## Ni2LaSb (P63/mmc)
ML-PBEsol+SOC results
resistivity at 300 K: 44.1 μΩ cm

## Ta2C (#164)
ML-r2SCAN meta-GGA results
resistivity at 300 K: 14.6 μΩ cm

## CoNiRh2 (P4/mmm)
ML-r2SCAN meta-GGA results
resistivity at 300 K: 5.1 μΩ cm

## ZrAgZn (#194)
ML-r2SCAN meta-GGA results
resistivity at 300 K: 31.8 μΩ cm

## MgZn9Ga17Au14 (#8)
ML-DFT (PBEsol) results
resistivity at 300 K: 21.2 μΩ cm

## Pd6Sn5Bi (#157)
ML-r2SCAN meta-GGA results
resistivity at 300 K: 16.9 μΩ cm

## Hf3V18PtC2N12 (#83)
ML-r2SCAN meta-GGA results
resistivity at 300 K: 63 μΩ cm

## Hf5AuBi2 (#62)
ML-r2SCAN meta-GGA results
resistivity at 300 K: 97 μΩ cm

## DyZrAl6Ni7 (#139)
ML-r2SCAN meta-GGA results
resistivity at 300 K: 22.5 μΩ cm

## Ba2Au6SnSi (R-3m)
ML-r2SCAN meta-GGA results
resistivity at 300 K: 54 μΩ cm

## Y3Au2Zn (#123)
ML-r2SCAN meta-GGA results
resistivity at 300 K: 35.5 μΩ cm

## ordered Ta1.5Nb1.5B (#161)
ML-PBEsol+SOC results
resistivity at 300 K: 53 μΩ cm

## Hf2CuAl (Amm2)
ML-DFT (PBEsol) results
resistivity at 300 K: 43.8 μΩ cm

## Sr3YSe4 (#65)
ML-r2SCAN meta-GGA results
resistivity at 300 K: 28.0 μΩ cm

## CrCu3 (#221)
ML-r2SCAN meta-GGA results
resistivity at 300 K: 13.6 μΩ cm

## UTiNb (#10)
ML-PBEsol+SOC results
resistivity at 300 K: 79 μΩ cm